| compound | functional | valence band discontinuity ΔEv (positive if higher in Al2O3) [eV] |
|---|---|---|
| monoclinic Al2O3 (100)/orthorhombic BeSiN2 (010) heterojunction | ML-r2SCAN+rVV10 with HSE06 band edges | -1.1 |